Estimated by a model fitted to DFT

Formula	Functional	Work of separation W_sep [J/m²]
RuSi(110) [P213]/LiZnP(110) [F-43m]	surrogate r²SCAN+rVV10	1.58
Co2B(110) [I4/mcm]/La2BiO2(103) [I4/mmm]	surrogate r²SCAN+rVV10	2.39